Estimates for ideal, clean interfaces

1. hexagonal Ru₂B₃(10-11)/orthorhombic In₄Te₃(010) interface: surrogate r2SCAN+rVV10 (remark: this method failed a lab check: work of separation) work of separation W_sep 1.3 J/m²
2. hexagonal Mo₂GaC(10-10)/cubic Cu(110) interface: surrogate r2SCAN+rVV10 work of separation W_sep 2.2 J/m²
3. cubic NbC(100)/monoclinic HfZrO₄(001) [ferroelectric hafnia (100)] interface: surrogate r2SCAN+rVV10 (remark: this method failed a lab check: work of separation) work of separation W_sep 1.8 J/m²
4. Zr(0001) bonded to YPO₄(100) (zircon structure): surrogate r2SCAN+rVV10 (remark: this method failed a lab check: a work of adhesion's change between two substrates) work of separation W_sep 1.5 J/m²
5. cubic ScN(100)/cubic ScAuSn(100) interface: surrogate r2SCAN+rVV10 work of separation W_sep 1 J/m²
6. cubic Th(110)/cubic CdSe(110) interface: surrogate r2SCAN+rVV10 (remark: this method failed a lab check: work of separation) work of separation W_sep 2 J/m²
7. Ag(111) on C(001) (diamond structure): surrogate r2SCAN+rVV10 (remark: this method failed its lab check) work of separation W_sep 1.9 J/m²
8. P6/mmm ZrB2(10-11) on P63mc BeO(11-20): surrogate r2SCAN+rVV10 (remark: this method failed a lab check: work of separation) work of separation W_sep 0.7 J/m²
9. Fm-3m Pt(100) on Fm-3m CoSi2(111): surrogate r2SCAN+rVV10 work of separation W_sep 4.5 J/m²
10. cubic LaH₂(110)/cubic Ta(110) interface: surrogate r2SCAN+rVV10 work of separation W_sep 1.9 J/m²
11. tetragonal TaRu(101)/hexagonal MnAs(10-10) interface: surrogate r2SCAN+rVV10 work of separation W_sep 2.8 J/m²
12. Fm-3m NaCl(100) on Immm LiC(101): surrogate r2SCAN+rVV10 work of separation W_sep 0.4 J/m²
13. monoclinic Ta₂Te₃(20-1)/hexagonal TaSi₂(10-11) interface: surrogate r2SCAN+rVV10 work of separation W_sep 0.8 J/m²
14. cubic YRh₂(110)/cubic Nb₃Pt(110) interface: surrogate r2SCAN+rVV10 work of separation W_sep 5.3 J/m²
15. Cmcm BaZnOS(110) on F-43m ScPtSb(110): surrogate r2SCAN+rVV10 work of separation W_sep 1.4 J/m²
16. cubic Ir(100)/cubic YAg(100) interface: surrogate r2SCAN+rVV10 work of separation W_sep 5.1 J/m²
17. hexagonal YCo₅(0001)/cubic SmRh(100) interface: surrogate r2SCAN+rVV10 work of separation W_sep 4.2 J/m²
18. hexagonal PbI₂(0001)/rhombohedral YOF(0001) interface: surrogate r2SCAN+rVV10 work of separation W_sep 0.2 J/m²
19. hexagonal ZrB₂(11-20)/cubic CaF₂(110) interface: surrogate r2SCAN+rVV10 (remark: this method failed a lab check: work of separation) work of separation W_sep 1.1 J/m²
20. cubic MgCu₂(100)/tetragonal In(110) interface: surrogate r2SCAN+rVV10 work of separation W_sep 2.1 J/m²
21. hexagonal Pm(0001)/hexagonal Ta₃AlC₂(0001) interface: surrogate r2SCAN+rVV10 work of separation W_sep 3.4 J/m²
22. cubic FeNi₃(111)/tetragonal Ba₂TiSi₂O₈(100) interface: surrogate r2SCAN+rVV10 (remark: this method failed a lab check: work of separation) work of separation W_sep 1 J/m²
23. tetragonal In(110)/tetragonal SrMoO₄(001) interface: surrogate r2SCAN+rVV10 (remark: this method failed a lab check: work of separation) work of separation W_sep 0.4 J/m²
24. rhombohedral Zr₃O(11-23)/hexagonal WSe₂(0001) interface: surrogate r2SCAN+rVV10 (remark: this method failed a lab check: work of separation) work of separation W_sep 1.2 J/m²
25. P-3m1 Sm2O2S(0001) on F-43m BAs(111)A: surrogate r2SCAN+rVV10 work of separation W_sep 2.1 J/m²
26. cubic YPd₃(100)/rhombohedral B₁₃C₂(01-15) interface: surrogate r2SCAN+rVV10 work of separation W_sep 3.7 J/m²
27. hexagonal YSi₂(11-20)/orthorhombic TlAgTe(100) interface: surrogate r2SCAN+rVV10 (remark: this method failed a lab check: work of separation) work of separation W_sep 0.8 J/m²
28. I4/mcm Zr2Si(211) on P4/nmm NdOBr(001): surrogate r2SCAN+rVV10 (remark: this method failed a lab check: work of separation) work of separation W_sep 0.5 J/m²
29. Pm-3m LuPd(100) on P63/mmc Ti(10-11): surrogate r2SCAN+rVV10 work of separation W_sep 3.6 J/m²
30. hexagonal Pd₂Ge(11-21)/hexagonal WN(0001) interface: surrogate r2SCAN+rVV10 work of separation W_sep 4.3 J/m²
31. cubic Rb₂Te(110)/cubic CdSe(110) interface: surrogate r2SCAN+rVV10 work of separation W_sep 0.5 J/m²
32. Pm-3m LaPb3(100) on R-3 CaMgC2O6(10-14): surrogate r2SCAN+rVV10 (remark: this method failed a lab check: work of separation) work of separation W_sep 0.7 J/m²